SrMg2Pt2 [I4/mmm]
functional: ML-DFT-r2SCAN
plasma frequency: 4.84 eV

a-La0.8Hf0.2O1.6–gallium nitride interface
functional: ML-r²SCAN with hybrid band edges
remark: a learned potential made the glass; this method failed a lab check
electron barrier: 1.79 eV

amorphous Sr55Nb42Ti3 oxide
functional: ML-r²SCAN+rVV10
remark: a learned potential made the glass
formation energy: -3.17 eV/atom

Ca4RhP [P4/mmm], (101) surface
functional: ML-DFT-r2SCAN
adsorption energy of H by r2SCAN: -0.83 eV

amorphous Se42Nb39Ge15Al4 oxide
functional: ML-r²SCAN+rVV10
remark: a learned potential made the glass
Young's modulus: 52.6 GPa

SrLa7Re32Si2Ge14 [Pnnm], La and Ge on each other's sites, charge: 0
functional: ML-DFT-r2SCAN
energy to exchange two nearby atoms: 3.35 eV

oxygen in cobalt at 600 K
functional: ML-DFT-r2SCAN
free energy of segregation to grain boundaries: -1.03 eV

monoclinic Br3O10Te2Y5 [C2/m]
functional: ML-DFT-r2SCAN
predicted band gap: 3.85 eV